{"formula": "TiN(001) deposited on NaTaO3(001)", "xc": "ML-r2SCAN+rVV10 with HSE06 band edges", "electron injection barrier [eV]": -0.02}
{"formula": "Os(0001) deposited on AlN(10−10)", "xc": "ML-r2SCAN+rVV10 with HSE06 band edges", "electron injection barrier [eV]": 3.28}